Neither calculated nor measured, every value below is a machine-learned model's estimate of what the named method would find. Some random noise has been added.

Property: defect-pair binding energy; system: a complex of Sb at a site normally held by O and interstitial Ta at nearest-neighbour separation in La2O3 (P-3m1) (remark: all defects neutral); ML-predicted HSE06 value: 3.8 eV.
In this work, the pair stabilization energy (energy saved by combining two neutral defects into a neutral complex) for the nearest-neighbour configuration of P at a site normally held by Te and an interstitial Mo atom in CdTe (F-43m) at the ML-predicted HSE06 level is 2.2 eV.
Estimated binding energy (drop in energy from two distant neutral defects to one neutral pair) for interstitial Co in the first coordination shell of the N_i defect in CeO2 (Fm-3m) (ML-predicted HSE06): 2.7 eV.
We report the ML-predicted HSE06 binding energy (drop in energy from two distant neutral defects to one neutral pair) for one Ag atom in an interstitial position taken up by a single Sr vacancy in tetragonal SrTiO3 as 5.9 eV.
Turning to a defect pair in Si3N4 (P63/m) with the As-on-N substitution next to Ta at a site normally held by Si, the ML-predicted HSE06 pair dissociation energy (energy needed to split the neutral pair into isolated neutral defects) amounts to about 0.04 eV.
Within the ML-predicted HSE06 approximation, the pairwise binding energy for substitutional Cu on the Mo site adjacent to one Na atom in an interstitial position in MoS2 (P63/mmc) (remark: all defects neutral) takes the value 1.5 eV.
With ML-predicted HSE06, the defect-defect binding energy for a complex of the Hf_La substitutional defect and S at a site normally held by O at nearest-neighbour separation in LaAlO3 (remark: all defects neutral) is 1.0 eV.
Using ML-predicted HSE06, we find that the defect binding energy (pair and separate parts all uncharged, positive means bound) for the first-neighbour pair formed by Ti occupying one Ge site and Cl at a site normally held by O in quartz-type GeO2 is 1.6 eV.
Method: ML-predicted HSE06; property: binding energy (drop in energy from two distant neutral defects to one neutral pair); structure: the centre in rhombohedral LaAlO3 resulting from the capture of the Fe_i defect by a vacancy left by a missing Al atom; value: about 9.2 eV.
We consider a single Cd atom replacing Ga and Mg on the Ga sublattice in adjacent positions in the GaP (F-43m) lattice, for which the ML-predicted HSE06 neutral-pair binding energy is about 0.7 eV.
